La4Rh2Cu3Ge2 (C2/m) | ML-r²SCAN | lowest plasmon energy ħω_pl 12.6 eV
AgBOI2 (P21/c) | ML-r²SCAN | ρ 4.58 g/cm^3